Machine-learning estimates.

[ML-r²SCAN] La6Pu4Ni45Ir5 [P4/mmm, no. 123]: formation energy = -0.20 eV per atom
[ML-r²SCAN] Mg2TaMn3 [P-3m1, no. 164]: formation energy = 0.11 eV per atom
[ML-r²SCAN] YIn2Cu6Ru3 [C2221]: formation energy = -0.07 eV per atom
[ML-r²SCAN+U+rVV10] LiTlMn2Cl6 [C2/c, no. 15]: formation energy = -1.57 eV per atom